Output of a DFT surrogate.

crystal; method; remark; result
CuS on AlP(110); ML-r²SCAN with HSE06 band edges; this method failed a lab check; barrier height ΦBn 0.87 eV
amorphous TeAlTaScON (22.3 at.% Te, 7 at.% Al, 3.5 at.% Ta, 2.1 at.% Sc, 61.2 at.% O and 3.9 at.% N); ML-r²SCAN; a learned potential made the glass; formation energy -1.96 eV/atom